Within ML-DFT-HSE06, YTlO2 (space group R-3m) is found to have an estimated Eg of 2.17 eV. InSrPS (space group Pca21) was studied in ML-DFT-HSE06, where its estimated Eg equals 2.01 eV.